Properties predicted by machine learning for real and hypothetical materials

Li2Tc4O9 (P-3c1), neutral missing O atom, at the O-rich extreme by ML-r²SCAN -> formation energy 4.06 eV
C8H6BrN3O2 (P-1) by ML-r2SCAN+rVV10 -> hole mass 6.2 m_e
Cu2GaBiO4 (P-3m1), Cu-on-Ga antisite, under the most favorable growth conditions for the defect by ML-r2SCAN with HSE06 band edges (remark: further charges may be stable) -> formation energy with Fermi level in mid gap 0.22 eV
Fe (iron) (P63/mmc), Nb at infinite dilution by ML-r²SCAN -> heat of solution from its element 0.07 eV